Machine-learning estimates, not calculations

Hf on Al's site next to interstitial C in α-Al2O3 in R-3c was studied in surrogate hybrid DFT (HSE06) (remark: shallow levels aren't counted), where its (+5/+3) level relative to the valence band maximum equals 1.53 eV.